{"formula": "TiF4", "sg": "P-421m", "xc": "ML-r2SCAN+rVV10 and HSE06", "static dielectric constant ε0": 9.5}
{"formula": "AlSbTe3", "sg": "R3m", "xc": "ML-HSEsol", "static dielectric constant ε0": 49.3}
{"formula": "Rb2MnF6", "sg": "Fm-3m", "xc": "ML-r2SCAN+U and HSE06", "static dielectric constant ε0": 4.65}
{"formula": "monoclinic PdSnSe3", "sg": "C2/m", "xc": "ML-r2SCAN and r2SCAN+rVV10", "static dielectric constant ε0": 11.0}
{"formula": "orthorhombic Ca3AlN3", "sg": "Cmcm", "xc": "ML-r²SCAN", "static dielectric constant ε0": 16.7}
{"formula": "tetragonal Ba3PaAsO12", "sg": "I4mm", "xc": "ML-r²SCAN", "static dielectric constant ε0": 13.4}
{"formula": "monoclinic AgTaS3", "sg": "Cc", "xc": "ML-r²SCAN", "static dielectric constant ε0": 17.6}
{"formula": "triclinic CsHN2S2", "sg": "P-1", "xc": "ML-r²SCAN", "static dielectric constant ε0": 5.77}
{"formula": "monoclinic FeMnF4", "sg": "P2_1/c", "xc": "ML-r2SCAN+U and HSE06", "static dielectric constant ε0": 7.5}
{"formula": "monoclinic K2P3O9", "sg": "P2_1", "xc": "ML-r2SCAN+U, with HSE06's ε∞", "static dielectric constant ε0": 5.35}
{"formula": "Ba7MgMo8O32", "sg": "P1", "xc": "ML-B3LYP", "static dielectric constant ε0": 9.7}
{"formula": "monoclinic La2CaZnTi2O9", "sg": "P2_1/c", "xc": "ML-HSE06", "static dielectric constant ε0": 61.9}
{"formula": "monoclinic SrZn2Ti2O7", "sg": "Cm", "xc": "ML-r²SCAN", "static dielectric constant ε0": 32.5}
{"formula": "cubic ordered Ga0.75Al0.25P", "sg": "P-43m", "xc": "ML-r²SCAN", "static dielectric constant ε0": 10.9}
{"formula": "triclinic Hf2TeN2", "sg": "P1", "xc": "ML-HSE06", "static dielectric constant ε0": 19.8}
{"formula": "CrV(PO4)2F2", "sg": "P-1", "xc": "ML-r2SCAN+U and HSE06", "static dielectric constant ε0": 16.3}
{"formula": "triclinic MgMn3O4", "sg": "P-1", "xc": "ML-r2SCAN+U and HSE06", "static dielectric constant ε0": 15.8}
{"formula": "monoclinic LiV5CrGa3O18", "sg": "P2_1/c", "xc": "ML-r2SCAN+U and HSE06", "static dielectric constant ε0": 13.2}
{"formula": "monoclinic CaGe(PO4)2", "sg": "P2_1/c", "xc": "ML-r²SCAN", "static dielectric constant ε0": 8.2}
{"formula": "PbSrTiO5", "sg": "P-1", "xc": "ML-r²SCAN", "static dielectric constant ε0": 19.1}
{"formula": "rhombohedral Sr24Nb15TeO64", "sg": "R3m", "xc": "ML-r²SCAN", "static dielectric constant ε0": 18.1}
{"formula": "RbSr(CO3)F", "sg": "P-6m2", "xc": "ML-r²SCAN", "static dielectric constant ε0": 7.0}
{"formula": "SrGeTeO6", "sg": "P312", "xc": "ML-r²SCAN", "static dielectric constant ε0": 9.0}
{"formula": "rhombohedral SrPt(BO3)2", "sg": "R-3", "xc": "ML-r²SCAN", "static dielectric constant ε0": 8.6}